Estimates for ideal, clean interfaces

Calculations on a Pt2Si (100)/ScAl3 (100) stack with ML-r2SCAN+rVV10 yield a work of separation of 3.49 J/m². Calculations on Cmcm ZrSi(001) on P63/mmc Zr(10-11) with ML-r2SCAN+rVV10 yield a work of separation of 3.23 J/m². With ML-r2SCAN+rVV10, we obtain for an Ag (110)/ZnGa2O4 (111) stack (remark: this method failed a lab check: work of separation) a work of separation of 1.75 J/m². Calculations on a Nb (100)/K2S3 (010) stack with ML-r2SCAN+rVV10 (remark: this method failed a lab check: work of separation) yield a work of separation of 3.7 J/m².